Estimates, from a fitted model

Columns: ML-estimated band gap [eV]; ML-estimated Young's modulus [GPa]; ML-estimated ε_∞; ML-estimated highest zone-center phonon frequency [cm^-1]
Si4Sb4Ru = 0.9, 120, 17.7, 420
MnAl₁.₂C₀.₈O₂N₂ = 3.8, 90, 3.23, 1857
Y₃MnCuS₇ = 1.6, 90, 7.1, 398
Rb₃Nb₃B₂O₁₂ = 3.7, 140, 3.91, 1204
GeTe₀.₉₆S₀.₀₄ = 0.67, 53, 37.7, 167
MnH2S2Cl0.4O7.6 = 6.0, 45, 2.55, 2253
Ba₂Sr₁₀Sm₂HgTe₁₆ = 2.0, 50, 6.5, 159
CrSnSe₃ [R-3] = 0.69, 50, 10.9, 293
MgSiAsSb = 1.5, 65, 9.5, 400
Y4InSbS9 = 2.0, 76, 7.0, 373
SrSc₃AgS₆ = 2.0, 90, 6.4, 369
NbRhSe₀.₀₆S₃.₉₄ = 1.0, 78, 14.9, 430
Al₀.₂₇In₀.₇₃P = 2.0, 90, 8.6, 406
Ca2NCl = 3.0, 110, 4.05, 435
Cs₂Ti₀.₀₆Sn₀.₉₄Br₆ = 2.5, 14, 3.29, 227
ErBiMo₂O₉ = 2.8, 90, 4.68, 921
Sr₃B₂N₄ = 3.5, 78, 3.83, 1797
AlCuAsSe = 1.6, 75, 8.2, 385
IrO₁.₉₂S₀.₀₈ = 1.3, 230, 8.4, 850
Y₂Co₂RuO₈ = 0.69, 180, 6.3, 705
TiTlP₃O₇ = 2.8, 60, 3.73, 1161
VSn₀.₇₅Ge₀.₂₅S₂ = 0.52, 80, 12.5, 399
Al0.4Ga0.6As = 1.9, 110, 9.7, 374
Bi2Te2.91Pt0.09 = 0.18, 48, 35.2, 135